Estimates, from a fitted model

# ML-estimated Debye temperature [K]; ML-estimated bulk modulus [GPa]
CsCl3 130 8.9
Zn0.01Te2W0.99 140 34.7
Hg0.85Sb0.15 76 31.1
Au0.08Pd0.92Te2 210 63
Mg3Ca2SrSb2As2 300 43.3
BiTmSe3 190 43.0
monoclinic Fe2Tb2Ge2C (C2/m) 340 122
Pd2Hf 230 162